1. Rb2HoTa3Ti4O18 [P63/m, hexagonal]: ML-DFT-r2SCAN width of the largest phonon bandgap 31 1/cm
2. Li2InSiPO7 [P-1, triclinic]: ML-DFT-r2SCAN width of the largest phonon bandgap 162 1/cm
3. europium thioaluminate [Cccm, orthorhombic]: ML-DFT-r2SCAN width of the largest phonon bandgap 34 1/cm
4. BeWO4 [P3m1]: ML-r2SCAN+rVV10 width of the largest phonon bandgap 100 1/cm
5. Y4Sc2TaGa3Sb2O21 [P1, triclinic]: ML-DFT-r2SCAN width of the largest phonon bandgap 14 1/cm
6. Ca3Co7B2 [R-3m, rhombohedral]: ML-DFT-r2SCAN width of the largest phonon bandgap 172 1/cm
7. La2Hf2O5S2 [P21]: ML-DFT-r2SCAN width of the largest phonon bandgap 46 1/cm
8. Tl3PtO4 [Cmcm, orthorhombic]: ML-DFT-r2SCAN width of the largest phonon bandgap 66 1/cm
9. PdBe5 [F-43m, cubic]: ML-DFT-r2SCAN width of the largest phonon bandgap 99 1/cm
10. MnZrO4 [P-1, triclinic]: ML-DFT-r2SCAN width of the largest phonon bandgap 0 1/cm
11. Ba3Ga4N6 [P2/m, monoclinic]: ML-DFT-r2SCAN width of the largest phonon bandgap 14 1/cm
12. ordered CdTe0.75Se0.25 [R3m, rhombohedral]: ML-r2SCAN+rVV10 width of the largest phonon bandgap 2 1/cm
13. K8Nb4S3F21 [P1, triclinic]: ML-DFT-r2SCAN width of the largest phonon bandgap 88 1/cm
14. Rb2NiO2 [R3, rhombohedral]: ML-DFT-r2SCAN width of the largest phonon bandgap 333 1/cm
15. Li4Zr3Ag4Sn3S16 [R-3m, rhombohedral]: ML-r2SCAN+rVV10 width of the largest phonon bandgap 3 1/cm
16. KMnF3 [Cc]: ML-r2SCAN+U width of the largest phonon bandgap 26 1/cm
17. Ra2FeScO5 [Cmc21]: ML-r2SCAN+U width of the largest phonon bandgap 17 1/cm
18. Bi4CaTe7 [P-3m1, trigonal]: ML-r2SCAN+rVV10 width of the largest phonon bandgap 4 1/cm
19. SrGe2As2Pt2S10 [P1]: ML-DFT-r2SCAN width of the largest phonon bandgap 33 1/cm
20. La5GaBi3 [P63/mcm]: ML-r2SCAN+rVV10 width of the largest phonon bandgap 2 1/cm
21. LaSeCl [P-6m2, hexagonal]: ML-DFT-r2SCAN width of the largest phonon bandgap 8 1/cm
22. La(FCO2)3 [R3m, rhombohedral]: ML-DFT-r2SCAN width of the largest phonon bandgap 363 1/cm
23. FeScGaIrO6 [P3m1, trigonal]: ML-DFT-r2SCAN width of the largest phonon bandgap 10 1/cm
24. Mg2SiGeAs4 [P21/m, monoclinic]: ML-r2SCAN+rVV10 width of the largest phonon bandgap 38 1/cm
25. Mg2ZnO3 [Cc, monoclinic]: ML-DFT-r2SCAN width of the largest phonon bandgap 17 1/cm
26. Sc3MgN [Cm, monoclinic]: ML-DFT-r2SCAN width of the largest phonon bandgap 42 1/cm
27. K6MnO4 [P63mc, hexagonal]: ML-r2SCAN+U width of the largest phonon bandgap 48 1/cm
28. C24H44Cu2O10 [P-1, triclinic]: ML-r2SCAN+rVV10 width of the largest phonon bandgap 1266 1/cm
29. KCl2 [P-3m1, trigonal]: ML-r2SCAN+rVV10 width of the largest phonon bandgap 74 1/cm
30. CaFeP2O7 [P-1, triclinic]: ML-r2SCAN+U width of the largest phonon bandgap 179 1/cm
31. SrIrMn2 [Cmcm, orthorhombic]: ML-DFT-r2SCAN width of the largest phonon bandgap 10 1/cm
32. Ag6CuF12 [P-1]: ML-r2SCAN+U width of the largest phonon bandgap 18 1/cm